LiSn (P2/m), (112) face | ML-r2SCAN | surface formation energy 0.46 J/m^2
Ge2O (P-31m), (10-10) face | ML-r2SCAN | surface formation energy 0.64 J/m^2
Na2Mg2OS2 (I4/mmm), (001) face | ML-r2SCAN+rVV10 | surface formation energy 0.44 J/m^2
Y2ZnO4 (C2/m), (001) face | ML-r2SCAN | surface formation energy 0.74 J/m^2
Bi5Sn2O12 (C2/m), (112) surface | ML-r2SCAN | surface formation energy 0.48 J/m^2
Na2MgCl4 (Pbam), (120) face | ML-r2SCAN | surface formation energy 0.25 J/m^2
Tl5BaHfVS8 (P21212), (012) face | ML-r2SCAN+rVV10 | surface formation energy 0.33 J/m^2
Se3O4 (Cm), (001) face | ML-r2SCAN | surface formation energy 0.13 J/m^2